Estimated by a model fitted to DFT

Calculations on a silver-on-hafnium substitution complexed with a titanium-on-hafnium substitution in monoclinic hafnia with ML-hybrid DFT (HSE06) yield a binding energy of the complex for neutral pair from neutral constituents (> 0 is attractive) of 0.32 eV.